## monoclinic niobium(IV) oxide (NbO2) in P21/c, (001) facet
ML-r²SCAN results
valence band maximum below the vacuum level: 4.70 eV

## orthorhombic PaGe2BiO9 (100) surface in Pmmn
ML-r²SCAN results
valence band maximum below the vacuum level: 7.47 eV

## orthorhombic NOBiF4 (001) surface in P212121
ML-r2SCAN+rVV10 results
valence band maximum below the vacuum level: 8.27 eV

## orthorhombic Cu8Be9Si3S16 (122) surface in Aea2
ML-r2SCAN+rVV10 results
valence band maximum below the vacuum level: 5.20 eV

## TlCeS2 in R-3m, (12-38) surface
ML-r²SCAN results
valence band maximum below the vacuum level: 3.39 eV

## trigonal HfGd2BaO6 (01-11) surface in P-3m1
ML-r²SCAN results
valence band maximum below the vacuum level: 5.15 eV

## ZrZnCdAs8S16 in Imma, (101) surface
ML-r2SCAN+rVV10 results
valence band maximum below the vacuum level: 5.37 eV

## MnCl2 in P63/mmc, (0001) surface
ML-r2SCAN+D4 results
valence band maximum below the vacuum level: 6.85 eV

## tetragonal CaGeP2 (001) surface in P41212
ML-r²SCAN results
valence band maximum below the vacuum level: 5.04 eV

## cubic WMgCdBaO6 (110) surface in F-43m
ML-r²SCAN results
valence band maximum below the vacuum level: 6.17 eV

## tetragonal HgAg2SiSe4 (101) surface in I-42m
ML-r²SCAN results
valence band maximum below the vacuum level: 5.45 eV

## monoclinic TaNaS3 (001) surface in C2/c
ML-r²SCAN results
valence band maximum below the vacuum level: 6.09 eV

## LiSc2CrW2N6 in Cmc21, (010) surface
ML-r²SCAN results
valence band maximum below the vacuum level: 3.38 eV

## triclinic C8H10O4 (02-3) surface in P-1
ML-r2SCAN+rVV10 results
valence band maximum below the vacuum level: 5.77 eV

## orthorhombic MoBiO4 (010) surface in Cmmm
ML-r²SCAN results
valence band maximum below the vacuum level: 4.61 eV

## monoclinic TlMn4F17 (102) surface in Pm
ML-r2SCAN+U results
valence band maximum below the vacuum level: 9.09 eV